{"formula": "Ga₀.₈₁₂₅Al₀.₁₈₇₅N/In₀.₁₈₇₅Al₀.₂₅Ga₀.₅₆₂₅N on GaN(0001)", "xc": "ML-HSE06 + spin-orbit coupling", "remark": "this method failed a lab check", "band offset VBM(Al₀.₁₈₇₅Ga₀.₈₁₂₅N) − VBM(In₀.₁₈₇₅Al₀.₂₅Ga₀.₅₆₂₅N) [eV]": -0.2}